GdTaO$_4$ (#15), vacancy on the O sublattice ($\mathrm{V_{O}}$) | ML-HSE06 (remark: further charges may be stable) | transition level above valence band (+1/0): 3.89 eV
Ag$_2$ZnGeSe$_4$ (110) (#82) | an ML model of the study of adsorption in HSE06+D4 (starting from r²SCAN+rVV10's structures) | adsorption energy of O by HSE06+D4: 1.87 eV